Estimates, from a fitted model

For each compound: ML-estimated high-frequency dielectric constant; ML-estimated Debye temperature θ_D [K]; ML-estimated band gap [eV]; ML-estimated zero-frequency dielectric constant; ML-estimated shear modulus G [GPa]
Ga₂Al₂SrO₇ 2.76 450 5.4 8.4 42
WF4 2.70 250 2.0 6.0 23
BiLu₃O₆ 4.46 340 3.2 19.4 62
KGeSe₂ 5.3 170 2.0 9.5 10
Ti₄Sr₃CaO₁₂ 5.3 560 3.3 357 110
Ni₂Sr₃O₅ 4.50 400 1.8 12.4 59
Ca₀.₆₄Co₀.₃₆ReO₃ 6.1 430 0.9 17.5 75
GdTbO₃ 4.19 400 5.4 21.9 73
CuF 3.43 230 2.6 7.8 14
SrMn₀.₃Sb₀.₇O₃ 3.82 420 2.9 16.2 61
SbP 23.7 250 0.8 34.1 28
Sn2Y2S4Se 8.7 240 1.4 30.3 26
Sn0.119C0.881 6.5 820 3.0 8.9 160
TlAlS₂ 6.0 200 2.7 25.1 16
Ni₀.₆₉Co₀.₃₁Cr₂O₄ 4.97 530 2.7 11.1 68
SiTaHO₅ 3.40 460 4.9 15.2 57